Estimates, from a fitted model

Each compound, then its ML-estimated work function [electron volts]
LuN2: 3.25
LaP₆ (space group Pm-3m, No. 221): 4.07
BaCu₆: 3.00
Bi₁.₅₇Sb₀.₄₃Te₁.₈₅Se₁.₁₅: 5.07
ScZr₂: 3.65
LiCaBr₃: 4.41
Cu₀.₇₅O₀.₂₅BiP₂Se₆: 5.27
Cs₂Se: 2.35
CsFe₂N₂: 2.47
FeC₂ (space group Fm-3m, No. 225): 4.92
La₀.₈₅₄₄Sm₀.₀₃₅₆Fe₄Sb₁₂.₀₂: 4.56
H4KC2S2N3: 4.67
PbBi1.7Sb0.3Te4 (space group R-3m): 5.09
MnBi₂O₄: 4.64
CaFe2As1.82P0.18: 2.77
In₄Sb₃S: 4.42